Surrogate-model predictions

With ML-predicted r2SCAN+rVV10, we obtain for cubic Ar(100) deposited on rock-salt CdO(100) a work of separation of 0.17 J/m².

With ML-predicted r2SCAN+rVV10, we obtain for cubic AuZn(110) deposited on trigonal Ag2BaS2(10-11) (remark: this method failed a lab check: work of separation) a work of separation of 0.98 J/m².

With ML-predicted r2SCAN+rVV10, we obtain for Zr(0001) on TiO2-ended BaTiO3(001) (cubic perovskite structure) (remark: this method failed a lab check: a work of adhesion's change between two substrates) a work of separation of 3.29 J/m².

Calculations on trigonal Ta2C(0001) deposited on ε-Cu15Si4(110) with ML-predicted r2SCAN+rVV10 yield a work of separation of 4.22 J/m².

With ML-predicted r2SCAN+rVV10, we obtain for I41/amd Mo2N(100) on Cmcm VB(111) a work of separation of 4.3 J/m².

Calculations on rhombohedral Sb(0001) deposited on hexagonal TaS2(0001) with ML-predicted r2SCAN+rVV10 yield a work of separation of 0.44 J/m².

With ML-predicted r2SCAN+rVV10, we obtain for cubic SrPd2(100) deposited on tetragonal BiOCl(001) (remark: this method failed a lab check: work of separation) a work of separation of 0.81 J/m².

With ML-predicted r2SCAN+rVV10, we obtain for Ir(111) on NbC(110) (rock salt structure) (remark: this method has passed no lab check, and failed one on pairs that react) a work of separation of 4.89 J/m².